* Ba$_{3}$CsO$_{19}$Sr$_{6}$ in R3, neutral vacant O site: ML-DFT (r2SCAN) total magnetic moment change ΔM upon vacancy formation -0.07 μB
* Ga5I2 in Ibam, neutral Ga vacancy: ML-DFT (r2SCAN) total magnetic moment change ΔM upon vacancy formation 0.00 μB
* AlAsO4 in I41/amd, neutral O vacancy: ML-r²SCAN0 total magnetic moment change ΔM upon vacancy formation 0.00 μB
* Al$_{3}$Be$_{8}$MgNb$_{4}$O$_{24}$ in P4/m, neutral vacant O site: ML-DFT (r2SCAN) total magnetic moment change ΔM upon vacancy formation -0.07 μB
* AuBaGaGe$_{2}$ in I$\bar{4}$m2, neutral vacant Ga site: ML-DFT (r2SCAN) total magnetic moment change ΔM upon vacancy formation 0.00 μB
* Ca$_{2}$O$_{6}$TaTl in P2$_{1}$/c, neutral vacant O site: ML-DFT-PBEsol total magnetic moment change ΔM upon vacancy formation 0.00 μB
* BiGaPd$_{2}$ in Fm$\bar{3}$m, neutral vacant Bi site: ML-DFT (r2SCAN) total magnetic moment change ΔM upon vacancy formation 0.00 μB
* Li$_{2}$S$_{5}$Sr$_{2}$Zr in C2/m, neutral vacant S site: ML-DFT (r2SCAN) total magnetic moment change ΔM upon vacancy formation 0.01 μB
* InLiMg$_{2}$S$_{4}$ in Cm, neutral vacant S site: ML-hybrid DFT (HSE06) total magnetic moment change ΔM upon vacancy formation 0.00 μB
* NbO$_{5}$Sb in Cc, neutral vacant O site: ML-hybrid DFT (HSE06) total magnetic moment change ΔM upon vacancy formation 0.00 μB
* Ca$_{7}$N$_{6}$Zr in Ibam, neutral vacant N site: ML-DFT (r2SCAN) total magnetic moment change ΔM upon vacancy formation 0.74 μB
* AlFe$_{2}$Pd$_{2}$SiVW in P$\bar{4}$m2, neutral vacant Fe site: ML-DFT (r2SCAN) total magnetic moment change ΔM upon vacancy formation 1.74 μB
* AsPbTe in Immm, neutral vacant Te site: ML-r²SCAN+rVV10 total magnetic moment change ΔM upon vacancy formation 0.00 μB
* CoGeO$_{3}$ (cobalt metagermanate) in Pbca, neutral vacant O site: ML-DFT (r2SCAN) total magnetic moment change ΔM upon vacancy formation 0.00 μB
* Ba2ZnO3 in Immm, neutral O vacancy: ML-DFT (r2SCAN) total magnetic moment change ΔM upon vacancy formation 0.00 μB
* Sb$_{3}$Sc$_{2}$Y in C2/m, neutral vacant Sb site: ML-DFT (r2SCAN) total magnetic moment change ΔM upon vacancy formation 0.00 μB
* Li$_{3}$NiSi$_{2}$ in Pbcn, neutral vacant Ni site: ML-DFT (r2SCAN) total magnetic moment change ΔM upon vacancy formation 0.00 μB
* Ca3LaSn4O12 in Pm, neutral O vacancy: ML-DFT (r2SCAN) total magnetic moment change ΔM upon vacancy formation 0.00 μB
* O$_{4}$SY$_{2}$ in C2, neutral vacant O site: ML-r²SCAN+rVV10 total magnetic moment change ΔM upon vacancy formation 0.00 μB
* CuP$_{2}$O$_{6}$ (copper metaphosphate) in Pbcn, neutral vacant O site: ML-DFT (r2SCAN) total magnetic moment change ΔM upon vacancy formation 0.01 μB
* GeNdPt in Pnma, neutral vacant Pt site: ML-DFT (r2SCAN) (remark: 4f moments left out) total magnetic moment change ΔM upon vacancy formation 0.00 μB
* Br$_{2}$K$_{2}$Na$_{2}$O in I4/mmm, neutral vacant Br site: ML-r²SCAN+rVV10 total magnetic moment change ΔM upon vacancy formation 0.98 μB
* Ca$_{2}$GeMgS$_{3}$Te in Pbcm, neutral vacant S site: ML-r²SCAN+rVV10 total magnetic moment change ΔM upon vacancy formation 0.00 μB
* Ru$_{8}$Sn$_{5}$Ta$_{3}$ in P4/mmm, neutral vacant Ru site: ML-DFT (r2SCAN) total magnetic moment change ΔM upon vacancy formation 0.00 μB